{"formula": "Bi2Cu2Co2AlO10", "sg": "P4_1", "xc": "ML-r2SCAN+U", "modulus of rigidity (G) [GPa]": 66}
{"formula": "Mg3Cr2Al18", "sg": "Fd-3m", "xc": "ML-r2SCAN", "modulus of rigidity (G) [GPa]": 57}
{"formula": "HgRb2TeS", "sg": "P2_1/m", "xc": "ML-r2SCAN+rVV10", "modulus of rigidity (G) [GPa]": 7.9}
{"formula": "NpZnCd3InTe4", "sg": "R3m", "xc": "ML-r2SCAN+rVV10", "modulus of rigidity (G) [GPa]": 13.9}
{"formula": "Co5RhPt2", "sg": "I4mm", "xc": "ML-r2SCAN", "modulus of rigidity (G) [GPa]": 93}
{"formula": "Ga2Co4Nb3", "sg": "P-3m1", "xc": "ML-r2SCAN", "modulus of rigidity (G) [GPa]": 79}
{"formula": "SrHf3Se6", "sg": "C2/m", "xc": "ML-r2SCAN+rVV10", "modulus of rigidity (G) [GPa]": 29.8}
{"formula": "GaAu9Ag2", "sg": "P4/mmm", "xc": "ML-r2SCAN", "modulus of rigidity (G) [GPa]": 18.7}
{"formula": "Gd7Cu16TaO32", "sg": "C2", "xc": "ML-r2SCAN+U", "modulus of rigidity (G) [GPa]": 70}
{"formula": "Mg5RhPd6", "sg": "Immm", "xc": "ML-r2SCAN", "modulus of rigidity (G) [GPa]": 46.9}
{"formula": "Ca3La3Ag2Pt4", "sg": "P321", "xc": "ML-r2SCAN+rVV10", "modulus of rigidity (G) [GPa]": 19.5}
{"formula": "Ba4AsTe2H", "sg": "I4/mmm", "xc": "ML-r2SCAN+rVV10", "modulus of rigidity (G) [GPa]": 20.3}
{"formula": "CuZnGe2O6", "sg": "Pmma", "xc": "ML-r2SCAN+U+rVV10", "modulus of rigidity (G) [GPa]": 35.0}
{"formula": "In2CoS4", "sg": "C2", "xc": "ML-r2SCAN", "modulus of rigidity (G) [GPa]": 19.7}
{"formula": "CuMn2Tc3As6O24", "sg": "P1", "xc": "ML-HSE06", "modulus of rigidity (G) [GPa]": 44.2}
{"formula": "AuPd2Te6", "sg": "C2/m", "xc": "ML-r2SCAN", "modulus of rigidity (G) [GPa]": 19.5}